Machine-learning estimates, not calculations

Ti2GaN(0001) [P6_3/mmc]/Pd(111) [Fm-3m] was studied in estimated r²SCAN+rVV10, where its work of separation equals 5.65 J/m².